Approximate values from a learned model for known or invented materials.

| Formula | Space group | Case | Functional | Surface energy [J/m2] |
|---|---|---|---|---|
| AcVO4 | Pm | (011) surface | ML-r2SCAN | 0.70 |